HfFe3O5 (Cmcm)
functional: ML-DFT-HSE06
predicted band-gap energy: 2.2 eV

Ga3Mo21Pt7Rh (C2/m), (11-1)-oriented surface
functional: ML-DFT-r2SCAN
WF: 4.4 eV

ZnH4As2O8 (Fdd2), at 300 K
functional: ML-DFT-r2SCAN
kL (no isotope scattering): 1.5 W m⁻¹ K⁻¹

rhombohedral RbErS2(10-11) covered by bcc Cr(111)
functional: ML-r²SCAN+rVV10 with HSE06 band edges
remark: this method failed a lab check; 4f levels left out
barrier height ΦBn: 0.4 eV